At the ML-r2SCAN+U level, Sr3Y2Mg2ZrO10 (space group P2) shows a ΔEf of -3.41 eV per atom.